Surrogate-model predictions

[surrogate HSE06] monoclinic ZrO2, P_O-Fe_i pair: stabilization energy of the pair in P_O(+5) + Fe_i(+1) → P_O–Fe_i(+6) = -0.28 eV
[ML-HSE06] monoclinic HfO2, boron in place of one hafnium atom paired with yttrium in place of one hafnium atom: binding energy of the neutral pair = 1.6 eV
[ML-HSE06] alpha-quartz SiO2 in P3221, first-neighbour pair formed by As at a site normally held by Si and the Hf_Si substitutional defect: binding energy when E_F lies at the valence band's top = 0.26 eV